{"compound": "SrSnO3/Sr0.5Pb0.5SnO3 on LaGaO3(001)", "method": "an ML model of a dielectric-dependent hybrid + spin-orbit coupling", "remark": "this method failed a lab check", "ΔE_c (Sr₀.₅Pb₀.₅SnO₃ relative to SrSnO₃) [eV]": -0.02}
{"compound": "hexagonal Ca₂CuZn₂P₃", "space_group": "P6₃/mmc", "system": "La dopant on a Zn site, growth conditions most conducive to defect formation", "method": "ML-r2SCAN with HSE06 band edges", "remark": "further charges may be stable", "formation energy with the Fermi level at midgap [eV]": 2.62}
{"compound": "triclinic Er₂Ti₅O₁₃", "space_group": "P1", "method": "ML-HSE06", "ΔH_f [eV/atom]": -3.37}
{"compound": "MgAlSbTe", "space_group": "Pca21", "system": "Si on Al's site", "method": "an ML model of the study of a defect (r2SCAN+rVV10, against HSE06's band edges, with one trapped carrier's self-interaction removed)", "remark": "further charges may be stable", "defect formation energy E_f (E_F at midgap, most favorable chemical potentials) [eV]": 1.11}
{"compound": "orthorhombic Mo₆Ga₅Ir", "space_group": "Cmmm", "method": "ML-r²SCAN", "ΔH_f [eV/atom]": -0.11}
{"compound": "rhombohedral In₄P₃", "space_group": "R-3m", "system": "(01-15) surface", "method": "ML-r²SCAN", "surface energy σ [J m-2]": 0.46}
{"compound": "rhombohedral BiInO₃", "space_group": "R3m", "system": "C dopant on an O site", "method": "ML-r2SCAN+rVV10 with HSE06 band edges", "remark": "further charges may be stable", "charge-state transition level (0/+1) referenced to the VBM [eV]": 2.18}
{"compound": "tetragonal ordered GeI₀.₅Br₁.₅", "space_group": "P4/nbm", "system": "at T = 300 K", "method": "ML-r2SCAN+rVV10", "isotopically pure lattice thermal conductivity [W m-1 K-1]": 0.90}